According to ML-DFT-HSE06, Rb2Tl2PtO6 (010) [C2/c] (from the bulk band edges) has an ionization potential of 4.61 eV.